Crystal & Space group & Case & Functional & Remark & Result \\
\hline
SrBeGeO₄ & P6₃ & - & ML-DFT (r2SCAN) & - & κ_L (avg., isotopically pure, 300 K, r2SCAN-BTE) 2.11 W/mK \\
VNiTe₄ (2L) & - & - & ML-r2SCAN+rVV10 & this method failed a lab check & work of separation 0.391 J/m^2 \\
C₈H₇KO₂S & P2₁/c & - & ML-r2SCAN+rVV10 & - & electron effective mass 5.8 mₑ \\
RaMgF₄(001) surface & Cmc2₁ & from the bulk band edges & ML-DFT (r2SCAN) & - & E_vac − E_VBM 8.01 eV \\
TaNb₄V₇Ge₂₄ & C222 & - & ML-DFT-PBEsol & - & electrical resistivity at 300 K 50 μΩ-cm \\
fcc Ag(111) deposited on tetragonal TeO₂(110) & - & - & ML-r2SCAN+rVV10 with HSE06 band edges & this method failed a lab check & n-type SBH 1.80 eV \\
KLuCoO3 & Cmcm & O migration by the vacancy mechanism, charge: -2, path: the easiest & ML-HSE06 on a learned potential's paths & - & migration energy barrier 0.85 eV \\
I4/mcm Nb5Si3(110) on P63/mmc LiNbO2(0001) & - & - & ML-r2SCAN+rVV10 & this method failed a lab check & work of separation 1.37 J/m^2 \\
Sr₃GeO₄(O₂) & Pbcn & point defect N(O), growth conditions most conducive to defect formation & ML-r2SCAN with HSE06 band edges & further charges may be stable & energy of defect formation with the Fermi level at the gap centre 2.84 eV \\
Pd2AuTe4 & P-3 & (10-10) surface & ML-DFT (r2SCAN) & - & r²SCAN adsorption energy of H 0.12 eV \\
amorphous Co–Ta–B–C (63 at.% Co, 13 at.% Ta, 17 at.% B and 7 at.% C) & - & - & ML-DFT (r2SCAN) & a learned potential made the glass; the modulus is about 15% above a fully relaxed glass's & modulus of elasticity 193 GPa \\
amorphous Mg-Y-Si-O-N (cation ratio Mg:Y:Si = 91:5:4, N/(N+O) = 0.05) & - & - & ML-DFT (r2SCAN) & a learned potential made the glass & low-frequency dielectric constant 10.5 \\